The numbers that follow are not calculations or measurements: all are machine-learned estimates of what the specified method would give. Some random noise has been added.

Evaluating the relaxed interfacial work of separation for an overlayer of Os(0001) on Pd2Si(11-21) (Fe2P structure) with 13.2 S atoms per square nanometre at the buried interface (remark: not checked against measurements) with ML-r2SCAN gives 1.2 J/m2.
If ML-r2SCAN is used for Pd(001) on fluorite-type CdF2(111) with N at a dose of 8.0e14 cm^-2 where the two meet (remark: not checked against measurements), the resulting interfacial work of separation is 0.27 J/m2.
For Sn(100)/MoB2(10-14) (rhombohedral MoB2 structure) with H at an areal density of 12.8 nm^-2 between film and substrate (remark: this method has passed no lab check, and failed one on pairs that react), ML-r2SCAN+rVV10 gives the relaxed separation work (lower of the values for leaving the impurity on the film or on the substrate) as 0.7 J/m2.
The ML-r2SCAN+rVV10 result for the relaxed separation work of the W(110)/B-ended CuAl2-type W2B(001) interface with 6.5 atoms of F per square nanometre (remark: this method has passed no lab check, and failed one on pairs that react) is about 0.9 J/m2.
System: Cr(110) on α-cristobalite-type SiO2(111) with Si impurities at 1.9e14 cm⁻² where the two meet (remark: this method failed a lab check: a work of adhesion's change between two substrates); functional: ML-r2SCAN+rVV10; film-substrate work of separation (including relaxation, with the impurity remaining on the surface where it is more stable): 0.96 J/m².
[ML-r2SCAN] The work of separation (relaxed separated slabs minus the joined interface, per unit area, with the impurity on its preferred side) for Cu(111) in contact with bixbyite-type Y2O3(110) across an interface containing a sheet density of 5.1e14 Ti atoms per cm² (remark: not checked against measurements) is 2.43 J/m².
